Values estimated by a neural network (not calculations).

1. Cu$_{2}$(SO$_{3}$)F$_{2}$ [Pnma, no. 62]: ML-DFT (r2SCAN) Fröhlich polaron constant α of conduction electrons 4.2
2. Ba$_{2}$GaGeAs [P2$_{1}$/m, no. 11]: ML-r²SCAN+rVV10 hyperbolic window width 0.000 eV
3. Sc4Pt2Li [P63mc]: ML-DFT (r2SCAN) E$_{coh}$ (SOC) 4.85 eV per atom
4. In$_{3}$DyO$_{7}$ [Cmc2$_{1}$, no. 36]: ML-r²SCAN+U and HSE06 largest effective transverse piezoelectric coefficient of a clamped film 1.02 C/m2
5. C$_{4}$H$_{6}$N$_{4}$ [P$\bar{4}$2m, no. 111]: ML-r²SCAN+rVV10 shifted to the HSE06 gap threshold energy for direct absorption of 10 per micrometer 5.46 eV
6. KPO$_{3}$ (potassium metaphosphate) [Pbcn, no. 60]: ML-r²SCAN shifted to the HSE06 gap threshold energy for direct absorption of 1 per micrometer 7.91 eV
7. Ba3Te2S [P-3m1], at 300 K: ML-r²SCAN+rVV10 lattice thermal conductivity of a polycrystal with 100 nm grains 2.54 W/m·K
8. MgCd$_{3}$Se$_{4}$ [I$\bar{4}$2m, no. 121], Cd$_{Mg}$, in the growth environment that most promotes this defect: ML-r²SCAN+rVV10 with HSE06 band edges (remark: further charges may be stable) defect formation energy at the valence band maximum (q = +2) 0.76 eV
9. CeTiO$_{3}$ [Pnma, no. 62]: ML-DFT (r2SCAN) energetic preference for ferromagnetism over the lowest-lying alternative ordering -1 meV per magnetic atom
10. LuAlNi2Ge2 [P-3m1]: ML-DFT (r2SCAN) minimum plasma energy ħω_p 4.63 eV
11. SnPd$_{6}$Cu [P4/mmm, no. 123]: ML-DFT (r2SCAN) cohesive energy E$_{c}$ 4.21 eV per atom
12. Zn(IO$_{3}$)$_{3}$ [Ima2, no. 46], neutral V$_{I}$, I-rich growth conditions: ML-r²SCAN+U net moment change 0.29 μ_B
13. SrBiO2Cl [Cmcm], (101) surface, from the bulk band edges: ML-hybrid DFT (HSE06) EA 1.31 eV
14. Cu$_{7}$Nb$_{5}$ [Immm, no. 71]: ML-DFT (r2SCAN) DOS at the Fermi level 0.61 per eV per atom
15. Ga$_{3}$SbP$_{4}$ [I$\bar{4}$2m, no. 121], Sb$_{Ga}$, in the growth environment that most promotes this defect: ML-r²SCAN with HSE06 band edges (remark: further charges may be stable) defect formation energy at the valence band maximum (q = 0) 1.76 eV
16. tetragonal SrMnFeO₃ [P4/nmm, no. 129]: ML-r²SCAN+U energetic preference for ferromagnetism over the lowest-lying alternative ordering -129 meV per magnetic atom